{"compound": "CsRh3S5", "space_group": "C2/m", "method": "ML-r²SCAN+rVV10 and r²SCAN", "centre of the most intense infrared absorption band [cm-1]": 303}